Estimates for ideal, clean interfaces

orthorhombic CoB (110)/orthorhombic Y3Ge4 (001) interface by estimated r2SCAN+rVV10 -> work of separation 3.1 J m-2
P6/mmm SrPd5(0001) on Pm-3m HoRh(111) by estimated r2SCAN+rVV10 -> work of separation 3.67 J m-2
orthorhombic SrSn (010)/hexagonal PtSn (10-11) interface by estimated r2SCAN+rVV10 -> work of separation 1.73 J m-2
tetragonal YSi2 (001)/CsCl-type TbZn (110) interface by estimated r2SCAN+rVV10 -> work of separation 2.31 J m-2
P6/mmm NbAu2(10-10) on F-43m BP(110) by estimated r2SCAN+rVV10 (remark: this method failed a lab check: work of separation) -> work of separation 3.36 J m-2
hexagonal Mg (10-11)/tetragonal TiAl (001) interface by estimated r2SCAN+rVV10 -> work of separation 2.67 J m-2
P42/n Zr3Si(110) on F-43m AlP(110) by estimated r2SCAN+rVV10 (remark: this method failed a lab check: work of separation) -> work of separation 2.71 J m-2
WC-type MoP (0001)/orthorhombic SrRuO3 (100) interface by estimated r2SCAN+rVV10 -> work of separation 3.15 J m-2
fcc Ni (111)/cubic Pd16S7 (110) interface by estimated r2SCAN+rVV10 -> work of separation 3.11 J m-2
AgMg (110) on SnO (001) by estimated r2SCAN+rVV10 (remark: this method failed a lab check: a work of adhesion's change between two substrates) -> work of separation 0.49 J m-2
bcc K (100)/tetragonal Co2B (101) interface by estimated r2SCAN+rVV10 -> work of separation 1.28 J m-2
monoclinic As2Te3 (100)/rhombohedral RbErS2 (0001) interface by estimated r2SCAN+rVV10 -> work of separation 0.28 J m-2
Li (110) on baddeleyite-structured ZrO2 (−111) by estimated r2SCAN+rVV10 (remark: this method failed a lab check: a work of adhesion's change between two substrates) -> work of separation 1.26 J m-2
La (111) on NiSi2 (110) by estimated r2SCAN+rVV10 (remark: this method has passed no lab check, and failed one on pairs that react) -> work of separation 2.78 J m-2
fluorite-type NiSi2 (110)/cubic CdTe (110) interface by estimated r2SCAN+rVV10 (remark: this method failed a lab check: work of separation) -> work of separation 0.58 J m-2
P6/mmm TaB2(10-11) on R-3 Ba2BiSbO6(10-14) by estimated r2SCAN+rVV10 (remark: this method failed a lab check: work of separation) -> work of separation 1.81 J m-2
cubic VN (100)/tetragonal Mo3B2 (201) interface by estimated r2SCAN+rVV10 -> work of separation 2.67 J m-2
bcc W (110)/tetragonal Ag2BaGeS4 (110) interface by estimated r2SCAN+rVV10 (remark: this method failed a lab check: work of separation) -> work of separation 1.92 J m-2
orthorhombic Y3Ge4 (001)/orthorhombic Y4C5 (100) interface by estimated r2SCAN+rVV10 -> work of separation 1.34 J m-2
TaN (11-20) (P-6m2)/orthorhombic Ru2Si (100) interface by estimated r2SCAN+rVV10 -> work of separation 4.52 J m-2
rhombohedral Y2C (10-14)/tetragonal V8N (100) interface by estimated r2SCAN+rVV10 -> work of separation 2.94 J m-2
pyrite-type CuS2 (100)/tetragonal BaWO4 (001) interface by estimated r2SCAN+rVV10 (remark: this method failed a lab check: work of separation) -> work of separation 0.56 J m-2
tetragonal MoO2 (001)/fcc Pt (100) interface by estimated r2SCAN+rVV10 -> work of separation 2.17 J m-2
tetragonal TiAl3 (112)/tetragonal Zr2Ni (101) interface by estimated r2SCAN+rVV10 -> work of separation 3.17 J m-2